Calculated results with some random noise added

| compound | symmetry | case | method | E_bind ((Sn_Hf-Liᵢ)′ from Sn_Hf′′ + Liᵢ•, energy cost of separating the pair) [eV] |
|---|---|---|---|---|
| monoclinic HfO2 | P21/c | Sn on Hf's site next to interstitial Li | approximate HSE | 1.25 |